{"formula": "ErAu on Si(100), with segregated Zn", "xc": "ML-r²SCAN", "specific interfacial energy [J m⁻²]": 0.42}
{"formula": "non-crystalline Al22.9La13.8Si2.8O60.6", "xc": "an ML model of a learned potential", "mass per unit volume [g cm⁻³]": 4.28}